{"formula": "monoclinic rhodium gold sulfide (Rh8Au2S)", "sg": "#12", "xc": "ML-r²SCAN", "elastic shear modulus [GPa]": 75}
{"formula": "a-GaAsTe (atomic ratio Ga:As:Te = 17:48:35)", "xc": "ML-r2SCAN+rVV10", "remark": "a learned potential made the glass", "density [g/cm3]": 5.20}
{"formula": "monoclinic Cu51Te14Se3", "sg": "#14", "xc": "ML-r2SCAN+rVV10", "formation energy from the elements [eV/atom]": -0.04}
{"formula": "cubic cesium protactinium sulfide (CsPaS3)", "sg": "#221", "xc": "ML-r2SCAN+rVV10", "formation energy from the elements [eV/atom]": -1.86}
{"formula": "rhombohedral sodium digermanate", "sg": "#146", "xc": "ML-r²SCAN", "elastic shear modulus [GPa]": 27.9}
{"formula": "monoclinic Nb-Bi compound NbBi2", "sg": "#12", "xc": "ML-r2SCAN+rVV10", "estimated electronic band gap [eV]": 0.00}
{"formula": "V3Pt contact to Si(110)", "xc": "ML-r²SCAN", "areal energy density of the interface [J m-2]": 0.44}
{"formula": "monoclinic yttrium orthoniobate", "sg": "#15", "case": "Y-site Zr", "xc": "ML-r2SCAN with HSE06 band edges", "remark": "further charges may be stable", "trap level Et − Ev (1+/0) [eV]": 4.29}
{"formula": "monoclinic Mg-Ru-Au compound MgRu4Au3", "sg": "#8", "xc": "ML-r²SCAN", "elastic shear modulus [GPa]": 62}
{"formula": "β-AlGaO3/β-Ga0.5Al1.5O3 interface grown on β-Ga2O3(010)", "xc": "an ML model of a dielectric-dependent hybrid + spin-orbit coupling", "remark": "this method failed a lab check", "conduction band offset (β-Al1.5Ga0.5O3 relative to β-AlGaO3) [eV]": 0.38}
{"formula": "(0001) rhombohedral zirconium nitride fluoride surface", "sg": "#166", "xc": "ML-r2SCAN+rVV10", "γ_surf [J m-2]": 0.47}
{"formula": "Zr3SiO8", "sg": "I-42m", "case": "Cl on O's site, in the growth that favours it most", "xc": "ML-r2SCAN with HSE06 band edges", "remark": "further charges may be stable", "formation energy (EF = Eg/2) [eV]": 0.89}